Surrogate-model predictions

formula	theory	remark	W_sep [J m-2]
orthorhombic Y3TaO7(010) on a tetragonal In2S3(001) substrate	ML-predicted r2SCAN+rVV10	-	0.87
film of Ti(0001) on SnO2(101)	ML-predicted r2SCAN+rVV10	this method failed a lab check: a work of adhesion's change between two substrates	7.14
cubic CoSi(100) on a trigonal Ta2C(0001) substrate	ML-predicted r2SCAN+rVV10	-	4.78
marcasite-type NiSb2(010) on a CsCl-type TiRe(110) substrate	ML-predicted r2SCAN+rVV10	-	2.69